Estimates, from a fitted model

Columns: ML-estimated refractive index; ML-estimated coefficient of thermal conductivity [W m⁻¹ K⁻¹]
LiPbCl3 = 1.96, 0.53
NaZn4SbS7 = 2.39, 1.17
NaLiYbF5 = 1.39, 2.22
Mg0.81Ca0.19O = 1.76, 11.0
Cd0.1Mn0.9Te = 3.26, 1.61
Er2W3H2Se2O17 = 1.98, 1.65
Ba1.98Na0.02Mg0.01Al0.01SiO4 = 1.80, 1.75
SrSbF7 [P-1, #2] = 1.40, 1.51
N2P = 2.22, 47.0
K2AgBr6 = 2.19, 0.51
Tl3HgI3Cl2 = 2.36, 0.241
BaO3S [P21/m, #11] = 1.71, 2.41
BeZn2Te3 = 2.72, 7.5
LiCaAl2CrF12 = 1.41, 1.97
CaMg0.98Fe0.02SiO4 = 1.63, 3.22
CaCo2Fe(PO4)3 = 1.82, 3.54
TlIBr2 = 2.30, 0.429
Ca2CdP2H4O10 = 1.65, 1.48
AlSn2YCu2O7 [P4/mmm, #123] = 2.28, 2.39
Eu4Si8O11N6 = 1.86, 5.1
HgP2Cl2F14 = 1.44, 0.89
NaMnH3 = 2.08, 4.32
In8S4.54Te10.46 = 3.67, 0.67
Na2LiMn3P4ClO14 = 1.63, 1.77